Surrogate-model predictions

- Cs(100) [Im-3m] on ZnTe(100) [F-43m]: ML-estimated r²SCAN+rVV10 (remark: this method failed a lab check: work of separation) interface separation energy 1.02 J m-2
- Mn<sub>2</sub>Au(103) [I4/mmm] on Sn(101) [I4<sub>1</sub>/amd]: ML-estimated r²SCAN+rVV10 interface separation energy 1.91 J m-2
- Ba(110)/NbC(110) (rock salt type) stack: ML-estimated r²SCAN+rVV10 (remark: this method has passed no lab check, and failed one on pairs that react) work of interfacial separation per unit area 2.31 J m-2
- Pm-3m TbHg(100) on Fd-3m YNi2(100): ML-estimated r²SCAN+rVV10 interface separation energy 3.28 J m-2
- Ti<sub>5</sub>Si<sub>3</sub>(0001) [P6<sub>3</sub>/mcm] on BaF<sub>2</sub>(111) [Fm-3m]: ML-estimated r²SCAN+rVV10 (remark: this method failed a lab check: work of separation) interface separation energy 1.42 J m-2
- TbZn(110) [Pm-3m] on TiAlN<sub>2</sub>(110) [P4/mmm] [rock salt (100)]: ML-estimated r²SCAN+rVV10 interface separation energy 1.85 J m-2
- In(001) [I4/mmm] on LiGa(100) [Fd-3m]: ML-estimated r²SCAN+rVV10 interface separation energy 1.22 J m-2
- CaS(100) [Fm-3m] on LaOF(001) [P4/nmm]: ML-estimated r²SCAN+rVV10 interface separation energy 1.4 J m-2
- Pt<sub>2</sub>Ge<sub>3</sub>(100) [Pnma] on TlCl(110) [Pm-3m]: ML-estimated r²SCAN+rVV10 (remark: this method failed a lab check: work of separation) interface separation energy 0.89 J m-2
- Nb<sub>5</sub>Se<sub>4</sub>(110) [I4/m] on Y<sub>2</sub>C<sub>3</sub>(110) [I-43d]: ML-estimated r²SCAN+rVV10 interface separation energy 1.76 J m-2
- Pm(0001) [P6<sub>3</sub>/mmc] on Cu<sub>2</sub>SiS<sub>3</sub>(010) [Cc]: ML-estimated r²SCAN+rVV10 (remark: this method failed a lab check: work of separation) interface separation energy 2.26 J m-2
- ZnIn<sub>2</sub>Se<sub>4</sub>(100) [I-4] on Cu<sub>3</sub>VSe<sub>4</sub>(100) [P-43m]: ML-estimated r²SCAN+rVV10 interface separation energy 0.52 J m-2